Crystal & Space group & System & Functional & Remark & Transition level above valence band (+1/0) [eV] \\
\hline
MgBe$_2$Se$_3$ & Cc & Mg-on-Be antisite (Mg$_{Be}$) & ML-r2SCAN with HSE06 band edges & further charges may be stable & 0.01 \\
ScSiSe$_3$ & R$\bar{3}$ & H atom occupying a Se lattice site (H$_{Se}$) & ML-r2SCAN+rVV10 with HSE06 band edges & further charges may be stable & 1.32 \\
Sc2O3 & Ia-3 & Zr on Sc's site & ML-HSE06 & further charges may be stable & 5.06 \\
Nd$_{10}$S$_{19}$ & P4$_2$/n & Bi atom occupying a S lattice site (Bi$_{S}$) & ML-HSE06 & further charges may be stable; 4f levels left out & 0.58 \\
Cd$_2$SnSiP$_4$ & I$\bar{4}$ & Sm atom occupying a Cd lattice site (Sm$_{Cd}$) & ML-HSE06 & further charges may be stable; 4f levels left out & 1.82 \\
CuGa$_2$AsTe$_2$ & Cm & Cu-site vacancy (V$_{Cu}$) & ML-HSE06 & further charges may be stable & 0.01 \\
ZnGa$_2$Se$_4$ & I$\bar{4}$ & Se-on-Ga antisite (Se$_{Ga}$) & ML-r2SCAN with HSE06 band edges & further charges may be stable & 0.93 \\
ZnS & R3m & Hg atom occupying a Zn lattice site (Hg$_{Zn}$) & ML-HSE06 & further charges may be stable & 0.01 \\
SrSnO3 & I4/mcm & F on O's site & ML-r2SCAN with HSE06 band edges & further charges may be stable & 3.47 \\
BaCeW2N6 & Amm2 & O on N's site & ML-r2SCAN with HSE06 band edges & further charges may be stable & 1.31 \\
K$_3$Ag$_3$As$_2$ & R$\bar{3}$m & Yb atom occupying an Ag lattice site (Yb$_{Ag}$) & ML-DD-RSH-CAM & further charges may be stable & 1.46 \\
YScO2(O2) & Cm & N on O's site & ML-DD-RSH-CAM & further charges may be stable & 3.06 \\
CaAl$_2$Te$_2$S$_2$ & R$\bar{3}$m & Ca-on-Te antisite (Ca$_{Te}$) & ML-HSE06 & further charges may be stable & 1.79 \\
InGaO$_2$ & Pbca & Cl atom occupying an O lattice site (Cl$_{O}$) & ML-HSE06 & further charges may be stable & 1.08 \\
K8SbMo4As7O36 & Cc & O vacancy & ML-DD-RSH-CAM & further charges may be stable & 4.09 \\
B$_3$AsSe$_2$ & P3m1 & H in an interstitial position (H$_{i}$) & ML-DD-RSH-CAM & further charges may be stable & 0.83 \\
CuAlSnSe4 & I-4 & interstitial Se & ML-HSE06 & further charges may be stable & 0.33 \\
Ba$_2$ZnN$_2$ & I4/mmm & H in an interstitial position (H$_{i}$) & ML-DD-RSH-CAM & further charges may be stable & 1.64 \\
Ag$_2$GaAlS$_4$ & I$\bar{4}$ & Si atom occupying a Ga lattice site (Si$_{Ga}$) & ML-HSE06 & further charges may be stable & 2.65 \\
InAl$_3$Sb$_4$ & P$\bar{4}$3m & interstitial Al (Al$_{i}$) & ML-HSE06 & further charges may be stable & 1.52 \\
W$_7$MoS$_{16}$ & P$\bar{6}$m2 & I atom occupying a S lattice site (I$_{S}$) & ML-HSE06 & further charges may be stable & 1.11 \\
C$_{12}$H$_{12}$CdCl$_2$N$_2$O$_2$ & P$\bar{1}$ & H-site vacancy (V$_{H}$) & ML-HSE06 & further charges may be stable & 2.34 \\
TaOI$_2$ & C2/m & N atom occupying an O lattice site (N$_{O}$) & ML-HSE06 & further charges may be stable & 0.14 \\
Mg$_3$TeO$_6$ & R$\bar{3}$ & Al atom occupying an O lattice site (Al$_{O}$) & ML-HSE06 & further charges may be stable & 3.84 \\